* LiEuO2 (space group R-3m): ML-DFT (r2SCAN) hole mass 2.6 m_e
* K2Tl2MnI6 (space group C2/m): ML-r2SCAN+U+rVV10 hole mass 1.4 m_e
* PbLa–Al2O3 interface: ML-DFT (r2SCAN) (remark: a learned potential made the glass) unrelaxed work of separation 2.0 J/m²
* Sr3Fe2O5Cl2 (space group I4/mmm): ML-hybrid DFT (HSE06) electronic permittivity 4.1